Approximate values from a learned model for materials that may not exist.

Calculations on amorphous As85Ta15 oxynitride with 27% N with ML-DFT-r2SCAN (remark: a learned potential made the glass) yield a predicted band gap Eg including band-tail states of 2.35 eV.